Provenance: each value below was estimated by a machine-learned model emulating the named method, and none was calculated or measured. Some random noise has been added.

We report the ML-estimated HSE06 binding energy (positive if they attract) (between neutral defects) for a lithium–zinc defect pair (Li_Ga–Zn_i) in GaAs as 3.5 eV.
ML-estimated HSE06 puts the binding energy E_b (> 0 is attractive) for neutral defects for Nb on W's site next to interstitial Ag in 2H-WSe2 (P63/mmc) at 1.4 eV.
If you need the binding energy for neutral pair from neutral constituents (> 0 is attractive) for Ta on In's site next to interstitial W in InGaZnO4 (P2/m, an ordered alloy), ML-estimated HSE06 gives 0.2 eV.
ML-estimated HSE06 | a nearest-neighbor F(O)–F(O) pair in MgO | Eb for neutral defects (positive = bound) | 0.1 eV
The ML-estimated HSE06 number for the binding energy (positive if they attract) (between neutral defects) of the O vacancy next to W on the Ce site in ceria (CeO2) (#225) is 0.74 eV.
As for the complex formed by titanium at an interstitial site and hafnium at an interstitial site in zincblende CdTe (F4̄3m, no. 216), the association energy for neutral pair from neutral constituents (positive if bound) with ML-estimated HSE06 comes out at about 1.06 eV.
Question: For interstitial Cr next to interstitial O in zinc-blende CdTe (F-43m), what is the binding energy (isolated defects minus complex) for neutral defects in ML-estimated HSE06? Answer: 3.6 eV.
Within the ML-estimated HSE06 approximation, the binding energy (neutral pair from neutral constituents, > 0 is attractive) for substitutional Sb on the S site paired with a native W interstitial in tungstenite (tungsten disulfide) (P6<sub>3</sub>/mmc) takes the value 2.61 eV.
The value we adopt for the ML-estimated HSE06 binding energy (positive if they attract) (between neutral defects) of a complex of a Pt dopant on a Ga site and a Na interstitial defect (Pt_Ga–Na_i) in zinc-blende gallium arsenide is 0.8 eV.
Note on a pair made of a manganese atom occupying a scandium lattice site and a sodium atom occupying a scandium lattice site in cubic Sc2O3: Eb (energy released on pairing) for neutral defects with ML-estimated HSE06 is 2.0 eV.
ML-estimated HSE06 puts the association energy (neutral defects, energy cost of separating the pair) for the F_Te–Wᵢ pair in cadmium(II) telluride at about 1.6 eV.
Note that the ML-estimated HSE06 pair binding energy (energy cost of separating the pair) for neutral pair from neutral constituents for the (Na_i–Sc_i) defect complex in anatase (titanium dioxide) is 0.1 eV.
Note on the V_{Mg}-Sr_{Mg} associate in MgO (Fm-3m): association energy for neutral defects (> 0 is attractive) with ML-estimated HSE06 is about 0.47 eV.
The ML-estimated HSE06 prediction for the binding energy (positive if they attract) (between neutral defects) of a Cr_Ga-Pt_i pair in beta-Ga2O3 is 1.2 eV.
